Estimated by a model fitted to DFT

According to estimated r²SCAN+rVV10, C2/m Ni3Sn4(001) on P-43m Cu3TaTe4(100) (remark: this method failed a lab check: work of separation) has a work of separation of 0.93 J/m².

At the estimated r²SCAN+rVV10 level, a TiSi2(010) (Cmcm)/CoPt(001) stack shows a work of separation of 4.98 J/m².

According to estimated r²SCAN+rVV10, a ZrB12(100)/NdZn(100) stack has a work of separation of 3.77 J/m².

According to estimated r²SCAN+rVV10, Pa-3 PdSb2(110) on Fm-3m ZrB12(110) has a work of separation of 2.4 J/m².

At the estimated r²SCAN+rVV10 level, an YB12(110)/PtIn2(110) stack shows a work of separation of 2.26 J/m².

At the estimated r²SCAN+rVV10 level, a Mo5Si3(101)/Ta5B6(010) stack shows a work of separation of 5.48 J/m².

At the estimated r²SCAN+rVV10 level, the Ta2O5(110)–Rh(111) interface (remark: this method failed a lab check: a work of adhesion's change between two substrates) shows a work of separation of 1.4 J/m².

At the estimated r²SCAN+rVV10 level, P6/mmm SrPd5(10-10) on I4/mmm NbPd3(001) shows a work of separation of 4.52 J/m².

At the estimated r²SCAN+rVV10 level, a WB(001)/Cu2O(110) stack (remark: this method failed a lab check: work of separation) shows a work of separation of 2.11 J/m².

At the estimated r²SCAN+rVV10 level, a RhTe(10-10)/Ba3P4(010) stack (remark: this method failed a lab check: work of separation) shows a work of separation of 0.89 J/m².

At the estimated r²SCAN+rVV10 level, Fd-3m ZnGa2O4(100) on F-43m NbRuSb(100) shows a work of separation of 2.39 J/m².

According to estimated r²SCAN+rVV10, an Ag3PS4(010)/SrMg2N2(0001) stack has a work of separation of 1.03 J/m².

At the estimated r²SCAN+rVV10 level, a Ta2GaC(0001)/Na(110) stack shows a work of separation of 1.64 J/m².

At the estimated r²SCAN+rVV10 level, an Ag2GeS3(100)/t-ZrO2(101) stack shows a work of separation of 0.4 J/m².

At the estimated r²SCAN+rVV10 level, a Si(111)/HfSiO4(101) stack shows a work of separation of 1.08 J/m².

At the estimated r²SCAN+rVV10 level, a KBr(100)/CrN(100) stack shows a work of separation of 0.45 J/m².

At the estimated r²SCAN+rVV10 level, a TiSi2(010) (Fddd)/HfB2(10-11) stack shows a work of separation of 3.37 J/m².

According to estimated r²SCAN+rVV10, a SrMg(100)/Ca3SnO(100) stack (remark: this method failed a lab check: work of separation) has a work of separation of 1.02 J/m².

According to estimated r²SCAN+rVV10, the NiSi(111)–Ni(111) interface (remark: this method has passed no lab check, and failed one on pairs that react) has a work of separation of 4.09 J/m².

At the estimated r²SCAN+rVV10 level, a CoGe(100)/ZrAl3(101) stack shows a work of separation of 3.11 J/m².

At the estimated r²SCAN+rVV10 level, the C-terminated Ti3AlC(111)–Co(0001) interface (remark: this method has passed no lab check, and failed one on pairs that react) shows a work of separation of 4.48 J/m².

At the estimated r²SCAN+rVV10 level, a cubic NbN(100)/CdZnTe2(112) [zincblende (110)] stack (remark: this method failed a lab check: work of separation) shows a work of separation of 0.79 J/m².

According to estimated r²SCAN+rVV10, a KF(100)/RbNdS2(10-14) stack has a work of separation of 0.4 J/m².

At the estimated r²SCAN+rVV10 level, a CoPt(100)/HfB2(0001) stack shows a work of separation of 5.72 J/m².